Estimated by a model fitted to DFT

Compound	Method	Work of separation [J/m^2]
orthorhombic K2PtS2(001) grown on rhombohedral Sr3P2O8(0001)	ML-estimated r²SCAN+rVV10	0.6